Estimated by a model fitted to DFT

[ML-predicted r2SCAN+rVV10] bcc Nb(110)/tetragonal Mo5Ge3(110) junction: work of separation per unit area = 4.23 J m⁻²
[ML-predicted r2SCAN+rVV10] monoclinic HfO2(10-1)/tetragonal CsN3(101) junction: work of separation per unit area = 0.88 J m⁻²
[ML-predicted r2SCAN+rVV10] β-SiB3(110)/trigonal CaI2(0001) junction: work of separation per unit area = 0.26 J m⁻²
[ML-predicted r2SCAN+rVV10] C2/m TiO(001) on Fm-3m DyH2(110): work of separation per unit area = 2.28 J m⁻²
[ML-predicted r2SCAN+rVV10] hexagonal InN(11-20)/ilmenite-type CaSnO3(01-12) junction: work of separation per unit area = 2.4 J m⁻²
[ML-predicted r2SCAN+rVV10] orthorhombic NiGe(001)/hexagonal BeO(10-10) junction (remark: this method failed a lab check: work of separation): work of separation per unit area = 0.6 J m⁻²
[ML-predicted r2SCAN+rVV10] triclinic Te3SeO8(001)/trigonal CaMg2Sb2(0001) junction: work of separation per unit area = 0.56 J m⁻²
[ML-predicted r2SCAN+rVV10] bcc Nb(110)/orthorhombic LaYO3(100) junction (remark: this method failed a lab check: work of separation): work of separation per unit area = 1.91 J m⁻²
[ML-predicted r2SCAN+rVV10] cubic LaRu2(111)/cubic Ti2C(111) junction: work of separation per unit area = 3.27 J m⁻²
[ML-predicted r2SCAN+rVV10] L12 ScRh3(100)/cubic LiCl(100) junction (remark: this method failed a lab check: work of separation): work of separation per unit area = 0.7 J m⁻²
[ML-predicted r2SCAN+rVV10] pyrochlore Lu2Sn2O7(110)/orthorhombic ScAlO3(100) junction: work of separation per unit area = 1.47 J m⁻²
[ML-predicted r2SCAN+rVV10] rhombohedral PdCoO2(01-15)/fcc Pd(111) junction: work of separation per unit area = 2.64 J m⁻²
[ML-predicted r2SCAN+rVV10] tetragonal Mo2B(001)/orthorhombic AlInN2(100) [wurtzite (11-20)] junction (remark: this method failed a lab check: work of separation): work of separation per unit area = 3.49 J m⁻²
[ML-predicted r2SCAN+rVV10] fcc Al(111)/ZrSi2-type HfGe2(001) junction: work of separation per unit area = 1.91 J m⁻²
[ML-predicted r2SCAN+rVV10] hexagonal Ti2AlC(0001)/trigonal ZrS2(0001) junction (remark: this method failed a lab check: work of separation): work of separation per unit area = 2.76 J m⁻²
[ML-predicted r2SCAN+rVV10] B2 HoRh(100)/hexagonal WC(11-20) junction: work of separation per unit area = 4.42 J m⁻²
[ML-predicted r2SCAN+rVV10] rock-salt TbN(100)/SiO2(001) [P41212] junction: work of separation per unit area = 2.91 J m⁻²
[ML-predicted r2SCAN+rVV10] C2/m Hf2Te(001) on Cmcm BaPd(111): work of separation per unit area = 1.13 J m⁻²
[ML-predicted r2SCAN+rVV10] cubic BaMoO3(111)/hexagonal perovskite Ba5Ta4O15(0001) junction (remark: this method failed a lab check: work of separation): work of separation per unit area = 2.77 J m⁻²
[ML-predicted r2SCAN+rVV10] cubic LaRh2(100)/C49 ZrSi2(001) junction: work of separation per unit area = 3.48 J m⁻²
[ML-predicted r2SCAN+rVV10] cubic LaCd(100)/fluorite CaF2(111) junction (remark: this method failed a lab check: work of separation): work of separation per unit area = 0.58 J m⁻²
[ML-predicted r2SCAN+rVV10] Zn(0001) on OsO2(101) (rutile structure) (remark: this method has passed no lab check, and failed one on pairs that react): interface separation energy = 1.4 J m⁻²
[ML-predicted r2SCAN+rVV10] P4/mcc NbTe4(100) on I41/amd ThSiO4(100) (remark: this method failed a lab check: work of separation): work of separation per unit area = 0.54 J m⁻²
[ML-predicted r2SCAN+rVV10] cubic Ir(111)/cubic CoSi(111) junction: work of separation per unit area = 4.41 J m⁻²